These calculated values have been blurred a little, so none is exact

| crystal | case | theory | transition level above valence band (+2/-1) [eV] |
|---|---|---|---|
| m-hafnium(IV) oxide | (N(O)–Si(Hf)) defect complex | approximate HSE06 hybrid DFT | 2.03 |